Q: What does ML-r2SCAN+rVV10 give for Au (111) on berlinite-structured GaPO4 (01−12) (remark: this method failed a lab check)?
A: The work of separation is 0.53 J/m2.

Task: estimate the ML-r2SCAN+U result for O3 P1 Ti1 (No. 62).
Answer: heat of formation -2.45 eV per atom

Q: What does an ML model of the study of a defect (r2SCAN, against HSE06's band edges) give for zinc at the aluminum position (Zn_Al) in ordered In0.75Al0.25P (No. 215) (remark: further charges may be stable)?
A: The defect formation energy E_f (E_F at midgap, most favorable chemical potentials) is 0.08 eV.

Task: estimate the ML-r2SCAN+U result for Ca4 Fe2 Hf1 O12 S1 (No. 2) (remark: without LO-TO splitting).
Answer: highest Γ-point phonon frequency 855 cm-1

Q: What does ML-DFT-r2SCAN give for the Ag3Mo–a-HfO2 interface (remark: a learned potential made the glass; this method failed a lab check)?
A: The effective work function is 4.01 eV.

Task: estimate the ML-DFT-r2SCAN result for a neutral hafnium-site vacancy (V_Hf) in Au1 Hf2 (No. 12) (Hf-rich chemical potentials).
Answer: formation energy 2.62 eV

Task: estimate the ML-DFT-r2SCAN result for Rh in Ni at 750 K.
Answer: grain boundary segregation free energy -0.24 eV

Q: What does ML-r2SCAN+rVV10 with HSE06 band edges give for the PdBi2–monolayer Sb2Te3 interface (remark: this method failed a lab check)?
A: The electron barrier height is -0.26 eV.